# Output of a DFT surrogate for possibly hypothetical materials (not simulated directly)

Calculations on tetragonal CZTSe (100) grown on cubic zinc selenide (100), coincidence cell 2 with ML-r2SCAN+rVV10 with HSE06 band edges yield a VBM of Cu2ZnSnSe4 relative to ZnSe of 0.73 eV. Calculations on Cmcm YBO3(100) on F-43m CuI(110) with ML-r2SCAN+rVV10 with HSE06 band edges yield a VBM of YBO3 relative to CuI of -2.87 eV. Calculations on wurtzite-derived Mg2PN3 (100) grown on silica (100) [P4_2/mnm], coincidence cell 2 with ML-r2SCAN+rVV10 with HSE06 band edges yield a VBM of Mg2PN3 relative to SiO2 of 5.01 eV. With ML-r2SCAN+rVV10 with HSE06 band edges, we obtain for cubic SiC2N4 (100) grown on B2 thallium chloride (110) a VBM of SiC2N4 relative to TlCl of -0.89 eV. With ML-r2SCAN+rVV10 with HSE06 band edges, we obtain for ε-GaSe (0001) grown on orthorhombic disilicon dinitride oxide (110) a VBM of GaSe relative to Si2N2O of 1.34 eV. With ML-r2SCAN+rVV10 with HSE06 band edges, we obtain for trigonal SrMg2Sb2 (0001) grown on rhombohedral Ca2PI (10-11) a VBM of SrMg2Sb2 relative to Ca2PI of 0.83 eV. Calculations on 4H-CdBr2 (0001) [4H polytype] grown on zircon-type zirconium silicate (100) with ML-r2SCAN+rVV10 with HSE06 band edges yield a VBM of CdBr2 relative to ZrSiO4 of 1.14 eV. Calculations on cubic sodium chloride (110) grown on cation-ordered rock-salt lithium orthoniobate (100) with ML-r2SCAN+rVV10 with HSE06 band edges yield a VBM of NaCl relative to Li3NbO4 of -0.09 eV. Calculations on β-Mg2Si (110) grown on cubic sodium fluoride (100) with ML-r2SCAN+rVV10 with HSE06 band edges yield a VBM of Mg2Si relative to NaF of 6.66 eV. With ML-r2SCAN+rVV10 with HSE06 band edges, we obtain for monoclinic tantalum pentoxide (111) grown on monoclinic arsenic triselenide (010) a VBM of Ta2O5 relative to As2Se3 of -2.29 eV. With ML-r2SCAN+rVV10 with HSE06 band edges, we obtain for tetragonal barium molybdate (112) grown on hexagonal molybdenum disulfide (0001) a VBM of BaMoO4 relative to MoS2 of -2.43 eV. Calculations on cubic sodium fluoride (100) grown on 4H silicon carbide (0001)A with ML-r2SCAN+rVV10 with HSE06 band edges yield a VBM of NaF relative to SiC of -5.78 eV. Calculations on cubic antiperovskite Na3OCl (110) grown on tetragonal calcium hydride chloride (001) with ML-r2SCAN+rVV10 with HSE06 band edges yield a VBM of Na3OCl relative to CaHCl of 3.35 eV. With ML-r2SCAN+rVV10 with HSE06 band edges, we obtain for cubic sodium chloride (100) grown on cubic cesium lead bromide (110) a VBM of NaCl relative to CsPbBr3 of -2.59 eV. With ML-r2SCAN+rVV10 with HSE06 band edges, we obtain for cubic zinc telluride (110) grown on orthorhombic magnesium germanium nitride (100) a VBM of ZnTe relative to MgGeN2 of 1.49 eV. Calculations on orthorhombic yttrium fluoride (111) grown on cubic ruthenium monosilicide (100), coincidence cell 2 with ML-r2SCAN+rVV10 with HSE06 band edges yield a VBM of YF3 relative to RuSi of -6.10 eV. Calculations on rhombohedral NaErS2 (0001) grown on chalcopyrite CaGeN2 (110) with ML-r2SCAN+rVV10 with HSE06 band edges (remark: 4f levels left out) yield a VBM of NaErS2 relative to CaGeN2 of 0.07 eV. Calculations on antifluorite potassium telluride (110) grown on trigonal BaMg2As2 (0001) with ML-r2SCAN+rVV10 with HSE06 band edges yield a VBM of K2Te relative to BaMg2As2 of -1.07 eV. With ML-r2SCAN+rVV10 with HSE06 band edges, we obtain for orthorhombic Bi2TeO6 (010) grown on tetragonal tin dioxide (100) a VBM of Bi2TeO6 relative to SnO2 of 0.56 eV. Calculations on NaCl-type lutetium nitride (100) grown on silica (100) [I-42d] with ML-r2SCAN+rVV10 with HSE06 band edges yield a VBM of LuN relative to SiO2 of 3.75 eV. Calculations on Fm-3m NaBr(100) on Pnnm OsSb2(110), fit 3 with ML-r2SCAN+rVV10 with HSE06 band edges yield a VBM of NaBr relative to OsSb2 of -1.96 eV. Calculations on cubic copper(I) bromide (100) grown on spinel zinc chromite (100) with ML-r2SCAN+rVV10 with HSE06 band edges yield a VBM of CuBr relative to ZnCr2O4 of 1.53 eV. Calculations on layered lithium niobite (0001) grown on tetragonal copper indium sulfide (103) with ML-r2SCAN+rVV10 with HSE06 band edges yield a VBM of LiNbO2 relative to CuInS2 of 0.56 eV. Calculations on orthorhombic bismuth indate (100) grown on tetragonal bismuth oxyselenide (101) with ML-r2SCAN+rVV10 with HSE06 band edges yield a VBM of BiInO3 relative to Bi2O2Se of -1.26 eV. Calculations on F-43m GaAs(100) on Pm-3m CsPbF3(100) with ML-r2SCAN+rVV10 with HSE06 band edges yield a VBM of GaAs relative to CsPbF3 of 1.14 eV. Calculations on cubic silver chloride (100) grown on cubic zinc gallate (111) with ML-r2SCAN+rVV10 with HSE06 band edges yield a VBM of AgCl relative to ZnGa2O4 of 1.08 eV. With ML-r2SCAN+rVV10 with HSE06 band edges, we obtain for Pnma CaSnO3(010) on R-3m RbLaO2(10-14), fit 2 a VBM of CaSnO3 relative to RbLaO2 of -0.26 eV. With ML-r2SCAN+rVV10 with HSE06 band edges, we obtain for tetragonal silver hexafluorotantalate (001) grown on cubic indium phosphide (100), coincidence cell 2 a VBM of AgTaF6 relative to InP of -3.08 eV. With ML-r2SCAN+rVV10 with HSE06 band edges, we obtain for orthorhombic silver thiophosphate (100) grown on cubic silicon (100), coincidence cell 4 a VBM of Ag3PS4 relative to Si of -0.78 eV. Calculations on monoclinic gallium oxide (100) grown on tetragonal BaAu2O4 (112) with ML-r2SCAN+rVV10 with HSE06 band edges yield a VBM of Ga2O3 relative to BaAu2O4 of -1.17 eV. Calculations on cubic sodium fluoride (100) grown on monoclinic ScAl3N4 (010) [wurtzite (11-20)] with ML-r2SCAN+rVV10 with HSE06 band edges yield a VBM of NaF relative to ScAl3N4 of -4.55 eV. Calculations on Fm-3m PbTe(110) on Pnma BaCu2Se2(100) with ML-r2SCAN+rVV10 with HSE06 band edges yield a VBM of PbTe relative to BaCu2Se2 of 0.06 eV.